Crystal & Symmetry & Theory & Valence band maximum below the vacuum level [eV] \\
\hline
Li2MnBr6(0 0 1) surface & C2/m & ML-r2SCAN+rVV10 & 7.15 \\